Q: What does ML-r2SCANh give for KBi(O2)2 in P2_1/c?
A: The formation energy is -0.9 eV/atom.

Q: What does ML-r²SCAN give for Y2CuAl in P4/mmm?
A: The formation energy is -0.3 eV/atom.

Task: estimate the ML-r²SCAN result for Y2TiInIr10W2 in P4/mmm.
Answer: formation energy -0.6 eV/atom

Q: What does ML-r²SCAN give for ZrNi2In5 in P2/c?
A: The formation energy is -0.3 eV/atom.

Q: What does ML-r²SCAN give for La4AlHBi in Cmcm?
A: The formation energy is -0.6 eV/atom.

Q: What does ML-r²SCAN give for Pt3AlB in R-3c?
A: The formation energy is -0.6 eV/atom.

Q: What does ML-r²SCAN give for Be3Al2C3 in P3m1?
A: The formation energy is -0.1 eV/atom.

Q: What does ML-r²SCAN give for NiRh6Pd in C2/m?
A: The formation energy is 0.1 eV/atom.